Values estimated by a neural network for known or invented materials (not calculations).

We ran ML-DFT (r2SCAN) on RbNaZnO2 [C2/c] and found that its highest longitudinal phonon frequency at gamma is 573 cm-1.
When SrLa$_2$YCo [P4/mmm] is calculated with ML-DFT (r2SCAN), the predicted band gap with spin-orbit coupling is 0.00 eV.